ML estimates for materials that may not exist (not first-principles results).

amorphous Si77Al13Zr10 oxynitride with 51% N
functional: ML-r2SCAN meta-GGA
remark: a learned potential made the glass
static relative permittivity ε$_{r}$: 8